melt-quenched amorphous Se0.75As0.13Si0.06Te0.06
functional: an ML model of a learned potential
mass density (ρ): 4.09 g cm⁻³

calcium strontium arsenide CaSr2As2 (P-3m1, No. 164)
functional: ML-r2SCAN+rVV10
predicted E_gap: 1.29 eV